# Neural-network predictions for materials that may not exist (not simulated directly)

Task: estimate the ML-r2SCAN+rVV10 result for amorphous Zn62Ba26In12 oxide (remark: a learned potential made the glass).
Answer: density 5.72 g cm⁻³

Task: estimate the ML-hybrid DFT (HSE06) result for cubic CsBiTeO6 (#214).
Answer: optical dielectric constant 3.41

Task: estimate the ML-DFT (r2SCAN) result for Y5Ga2Ge2 (Cmce).
Answer: formation enthalpy -0.81 eV/atom

Task: estimate the ML-DFT (r2SCAN) result for tetragonal Y5Si3 (#140).
Answer: formation enthalpy -0.73 eV/atom

Task: estimate the ML model of a dielectric-dependent hybrid + spin-orbit coupling result for the junction between KTa0.25Nb0.75O3 and SrSnO3 (substrate: PbHfO3(001)) (remark: this method failed a lab check).
Answer: valence band offset E_v(KTa0.25Nb0.75O3) − E_v(SrSnO3) 0.80 eV

Q: What does ML-DFT (r2SCAN) give for orthorhombic ZrZnAsN (#59)?
A: The r2SCAN-calculated ε_inf is 13.1.

Q: What does ML-DFT (r2SCAN) give for the rhombohedral CdTiO3 (0001) surface (#148)?
A: The ionization potential is 5.82 eV.

Q: What does ML-r2SCAN+rVV10 on a learned potential's paths give for Li interstitial migration in tetragonal LiLa3As2Te2 (#115) (ion charge: 1, path: the easiest)?
A: The migration energy is 0.53 eV.

Task: estimate the ML-r2SCAN with HSE06's shift result for melt-quenched amorphous Si0.74Hf0.26O1.17N0.55 (remark: a learned potential made the glass; this method failed a lab check).
Answer: estimated Tauc gap 4.48 eV

Q: What does ML-DFT (r2SCAN) give for TaNbBi2Se2 (Imm2)?
A: The shear modulus is 36.0 GPa.

Q: What does ML-DFT (r2SCAN) give for GdInWO6 (Pna21)?
A: The electron band mass is 2.59 mₑ.

Task: estimate the ML-r2SCAN with HSE06 band edges result for a NiP3/GaN(10-10) Schottky contact (remark: this method failed a lab check).
Answer: Schottky barrier Φ_n 0.69 eV

Task: estimate the ML-DD-RSH-CAM result for a vacant Li site (Va_{Li}) in monoclinic LiCdScS3 (#8) (remark: further charges may be stable).
Answer: (1−/0) acceptor level above the valence band 0.47 eV

Task: estimate the ML-DFT (r2SCAN) result for a-Fe63Ta17Hf12P8 (at.%) (remark: a learned potential made the glass).
Answer: density 10.78 g cm⁻³

Task: estimate the ML-r2SCAN+rVV10 result for the trigonal Pt2CuSn2 (10-12) surface (#164).
Answer: work function Φ 4.71 eV

Q: What does ML-DFT (r2SCAN) give for orthorhombic LaMgCu10 (#47)?
A: The plasma energy ħω_p is 4.85 eV.

Task: estimate the ML-r2SCAN+rVV10 result for melt-quenched amorphous Nb2O5–HfO2–Ga2O3 (41.2 mol% Nb2O5, 52.9 mol% HfO2, 5.9 mol% Ga2O3) (remark: a learned potential made the glass).
Answer: Young's modulus 92 GPa

Task: estimate the ML-r2SCAN+rVV10 result for monoclinic Sb2AsP3 (#7).
Answer: estimated bandgap 0.00 eV

Q: What does ML-hybrid DFT (HSE06) give for the monoclinic Sc2Se2Te (131) surface (#12) (from the bulk band edges)?
A: The ionization potential is 5.28 eV.

Task: estimate the ML-r2SCAN, from the Fermi surface result for hexagonal Ti6PdSe2 (#189).
Answer: mean intraband plasma frequency 2.66 eV

Task: estimate the ML-PBEsol + spin-orbit coupling result for AuGe2 (Fm-3m).
Answer: intrinsic resistivity at 300 K 20.7 uOhm cm

Task: estimate the ML-r2SCAN+rVV10 with HSE06 band edges result for I-42m Cu2HgGeS4(103) with a Pm-3m Pd3Sn(100) overlayer (remark: this method failed a lab check).
Answer: Schottky barrier Φ_n 0.38 eV

Q: What does ML-DFT (r2SCAN) give for monoclinic SnCoBr5 (#4)?
A: The shear modulus is 3.84 GPa.

Task: estimate the ML-HSE06 + spin-orbit coupling result for the junction between GaAs and In0.75Al0.25As0.4375P0.5625 (substrate: InAs0.875P0.125(001)) (remark: this method failed a lab check).
Answer: conduction band offset E_c(In0.75Al0.25As0.4375P0.5625) − E_c(GaAs) 0.34 eV

Q: What does ML-r2SCAN+rVV10 give for the (010) face of orthorhombic BiO(IO3) (#29)?
A: The ionization potential is 6.39 eV.

Task: estimate the ML-hybrid DFT (HSE06) result for a vanadium-for-Cd substitution in tetragonal Cd4TeSe2S (#121) (remark: further charges may be stable).
Answer: (0/1+) donor level above the valence band 1.12 eV

Task: estimate the ML-DFT (r2SCAN) result for LiScSi2 (Cmcm).
Answer: intrinsic resistivity at 300 K 30.0 uOhm cm

Task: estimate the ML-r2SCAN+rVV10 result for RuAl(110) on WO3(−101) (remark: this method failed a lab check).
Answer: W_sep 0.90 J/m²

Q: What does ML-r2SCAN+rVV10 give for ThLaTe6 (2L) (remark: this method failed a lab check)?
A: The work of separation W_sep is 0.364 J/m².

Task: estimate the ML-RPBE result for the (10-11) surface of NaNb6Ge6 (P6/mmm).
Answer: ΔE_H (RPBE) -0.63 eV

Q: What does ML-hybrid DFT (HSE06) give for TiSi3 (I4/mmm)?
A: The estimated bandgap is 0.00 eV.

Q: What does ML-DFT (r2SCAN) give for a TiSb/Ge(111) Schottky contact?
A: The interface energy is 0.62 J/m².